Output of a DFT surrogate for known or invented materials.

ML-DFT (r2SCAN) gives Ti3GeN [Cmcm] a bulk modulus of 180 GPa.
ML-r²SCAN+rVV10 gives Pd9Te16 [P2/m, no. 10] a bulk modulus of 63 GPa.
ML-DFT (r2SCAN) gives BaMg4Ag2 [R-3m, no. 166] a bulk modulus of 37 GPa.
ML-DFT (r2SCAN) predicts that CuMnTe2 [I-42d, no. 122] has a bulk modulus of 49 GPa.
ML-r²SCAN+rVV10 gives perovskite-type LuRh3B a bulk modulus of 212 GPa.
ML-r²SCAN+rVV10 gives Li2Mg10N3F13 [I4/mmm, no. 139] a bulk modulus of 108 GPa.
ML-r²SCAN+rVV10 gives Mg8Al [I4/mmm, no. 139] a bulk modulus of 43 GPa.
ML-r²SCAN+U+rVV10 gives Cs6K3BaFe4CuF25 [Cc] a bulk modulus of 38 GPa.
ML-DFT (r2SCAN) gives Sr10HfBi21O47 [C2/c, no. 15] a bulk modulus of 69 GPa.
ML-DFT (r2SCAN) predicts that CuSe12Si16As3 [P1, no. 1] has a bulk modulus of 35 GPa.
ML-r²SCAN+rVV10 gives C13H20Br2O5 [P1, no. 1] a bulk modulus of 12 GPa.
ML-DFT (r2SCAN) gives Hf6Co6Si [R-3m, no. 166] a bulk modulus of 164 GPa.